Estimates from a network trained on simulations for materials that may not exist

TlSn2Sb [Pmmn] was studied in ML-r2SCAN+rVV10, where its elastic shear modulus equals 19.7 GPa.

Cs3S3SbSe [R3c] was studied in ML-r2SCAN+rVV10, where its elastic shear modulus equals 5.9 GPa.

BaCa2CuLa [Pmn2_1] was studied in ML-DFT-r2SCAN, where its elastic shear modulus equals 9.7 GPa.

HfNi2 [Fd-3m] was studied in ML-DFT-r2SCAN, where its elastic shear modulus equals 90 GPa.

F2GaY [Cmcm] was studied in ML-DFT-r2SCAN, where its elastic shear modulus equals 29.8 GPa.

CsMo4N5 [P4/mmm] was studied in ML-DFT-r2SCAN, where its elastic shear modulus equals 79 GPa.

Within ML-DFT-r2SCAN, CaCO3 [Pmmn] is found to have an elastic shear modulus of 34.3 GPa.

Within ML-DFT-r2SCAN, AlGa2Sn [Pmmn] is found to have an elastic shear modulus of 22.1 GPa.